Properties predicted by machine learning (not first-principles results).

amorphous Al0.5B0.5S1.09N0.27 on GaN | ML-r²SCAN with hybrid band edges (remark: a learned potential made the glass; this method failed a lab check) | electron barrier: 2.44 eV
La0.7Er0.3O1.5 gate dielectric on 4H-SiC | ML-r²SCAN with hybrid band edges (remark: a learned potential made the glass; this method failed a lab check; 4f levels left out) | electron barrier: 0.01 eV
Ta0.7Ca0.3O2.05 gate dielectric on 4H-SiC | ML-r²SCAN with hybrid band edges (remark: a learned potential made the glass; this method failed a lab check) | electron barrier: 0.35 eV
HfSiO4 gate dielectric on InGaAs2 | ML-r²SCAN with hybrid band edges (remark: a learned potential made the glass; this method failed a lab check) | electron barrier: 3.70 eV
La0.6Dy0.4O1.5 gate dielectric on 4H-SiC | ML-r²SCAN with hybrid band edges (remark: a learned potential made the glass; this method failed a lab check; 4f levels left out) | electron barrier: -0.06 eV
amorphous Hf0.9Zr0.1O2 on monolayer WS2 | ML-r²SCAN with hybrid band edges (remark: a learned potential made the glass; this method failed a lab check) | electron barrier: 1.86 eV
Ta0.9Sc0.1O2.4 gate dielectric on SiGe | ML-r²SCAN with hybrid band edges (remark: a learned potential made the glass; this method failed a lab check) | electron barrier: 1.04 eV
Sn0.8Al0.2O1.38N0.35 gate dielectric on 4H-SiC | ML-r²SCAN with hybrid band edges (remark: a learned potential made the glass; this method failed a lab check) | electron barrier: -1.51 eV
Nd0.8Sr0.2O1.4 gate dielectric on GaN | ML-r²SCAN with hybrid band edges (remark: a learned potential made the glass; this method failed a lab check; 4f levels left out) | electron barrier: 1.33 eV
Hf0.6Ti0.4O1.22N0.52 gate dielectric on InGaAs2 | ML-r²SCAN with hybrid band edges (remark: a learned potential made the glass; this method failed a lab check) | electron barrier: 1.53 eV
Si0.8Y0.2O1.9 gate dielectric on GaN | ML-r²SCAN with hybrid band edges (remark: a learned potential made the glass; this method failed a lab check) | electron barrier: 3.56 eV
Nd0.6Sc0.4O1.5 gate dielectric on monolayer WSe2 | ML-r²SCAN with hybrid band edges (remark: a learned potential made the glass; this method failed a lab check; 4f levels left out) | electron barrier: 2.81 eV
Al0.9Si0.1O1.13N0.28 gate dielectric on Ge | ML-r²SCAN with hybrid band edges (remark: a learned potential made the glass; this method failed a lab check) | electron barrier: 2.61 eV
As0.8Y0.2O2.3 gate dielectric on InSb | ML-r²SCAN with hybrid band edges (remark: a learned potential made the glass; this method failed a lab check) | electron barrier: 2.44 eV
Hf0.7Ta0.3O1.31N0.56 gate dielectric on InAlAs2 | ML-r²SCAN with hybrid band edges (remark: a learned potential made the glass; this method failed a lab check) | electron barrier: 0.89 eV
Ta0.8Hf0.2O2.4 gate dielectric on GaN | ML-r²SCAN with hybrid band edges (remark: a learned potential made the glass; this method failed a lab check) | electron barrier: 1.36 eV